Surrogate-model predictions

a film of P63/mmc TaS2(0001) on I4/mmm NbPd3(001) was studied in ML-estimated r2SCAN+rVV10, where its work of separation W_sep equals 2.5 J/m2.
Pm-3m LuMg(100) on P4/mmm CuAu(001) was studied in ML-estimated r2SCAN+rVV10, where its work of separation W_sep equals 3.8 J/m2.